Approximate values from a learned model for materials that may not exist (not first-principles results):

Within ML-r²SCAN, a (010)-oriented Sr2MnGe6 surface (Cmce) is found to have a surface energy of 0.83 J/m². a (211)-oriented Ti2La2O7 surface (Fd-3m) was studied in ML-r²SCAN, where its surface energy equals 1.21 J/m². Within ML-r²SCAN, a (110)-oriented CaRu2GeP surface (I4mm) is found to have a surface energy of 1.58 J/m². a (041)-oriented Sr2Ge2Si surface (Cmmm) was studied in ML-r²SCAN, where its surface energy equals 0.55 J/m². a (311)-oriented LiNO3 surface (P4332) was studied in ML-r2SCAN+rVV10, where its surface energy equals 0.29 J/m². Within ML-r²SCAN, a (10-14)-oriented VPt4Co surface (P3m1) is found to have a surface energy of 1.89 J/m². a (201)-oriented ordered InTe0.5S2.5 surface (Pnma) was studied in ML-r2SCAN+rVV10, where its surface energy equals 0.35 J/m². Within ML-r²SCAN, a (100)-oriented CsCaP surface (P4/nmm) is found to have a surface energy of 0.48 J/m². a (112)-oriented Ca2Pd4P3 surface (I-4m2) was studied in ML-r²SCAN, where its surface energy equals 1.01 J/m². a (001)-oriented Ba3ZnIn surface (Pmc21) was studied in ML-r²SCAN, where its surface energy equals 0.36 J/m². Within ML-r²SCAN, a (100)-oriented NiAsSe surface (P21/c) is found to have a surface energy of 0.42 J/m². Within ML-r2SCAN+rVV10, a (111)-oriented ScPt2In surface (Fm-3m) is found to have a surface energy of 1.63 J/m². a (010)-oriented AlAsO4·H2O surface (P-1) was studied in ML-r2SCAN+U, where its surface energy equals 0.52 J/m². Within ML-r²SCAN, the (001) surface of K2Mg5In3 (I4/mmm) is found to have a surface energy of 0.20 J/m². Within ML-r2SCAN+U+rVV10, a (101)-oriented Cs3HgCl5 surface (I4/mcm) is found to have a surface energy of 0.26 J/m². Within ML-r²SCAN, the (211) surface of NbRhIrZn (I-4m2) is found to have a surface energy of 2.43 J/m². Within ML-r²SCAN, a (001)-oriented La5ZrTe4 surface (I4/m) is found to have a surface energy of 0.54 J/m². Within ML-r2SCAN+rVV10, a (10-11)-oriented Dy9H11O8 surface (R-3m) is found to have a surface energy of 1.23 J/m². Within ML-r2SCAN+U+rVV10, the (31-2) surface of NiSn(SO4)2 (C2/m) is found to have a surface energy of 0.50 J/m². a (010)-oriented Bi3SbAs2 surface (Cmc21) was studied in ML-r²SCAN, where its surface energy equals 0.23 J/m². a (11-2)-oriented Sr2GeS4 surface (P21/m) was studied in ML-r2SCAN+rVV10, where its surface energy equals 0.48 J/m². Within ML-r²SCAN, a (0001)-oriented Ca6Ni3Ag2IrO12 surface (P63mc) is found to have a surface energy of 1.14 J/m². a (001)-oriented Sc6SiSe2S3 surface (C2/m) was studied in ML-rev-vdW-DF2, where its surface energy equals 1.12 J/m². Within ML-r²SCAN, a (110)-oriented Pu2C3-type Y2C3 surface is found to have a surface energy of 1.13 J/m².